Estimates, from a fitted model

The ML-estimated band gap of Cs0.92K0.08LuZnS3 is generally given as 3.1 electronvolts.
The ML-estimated band gap of AgBeAsS3 (C2/c) is generally given as 2.4 electronvolts.
The ML-estimated band gap of Y2Pt2O5 is generally given as 2.9 electronvolts.
The ML-estimated band gap of Zn0.192Cu1.728O0.78N0.3 is generally given as 1.1 electronvolts.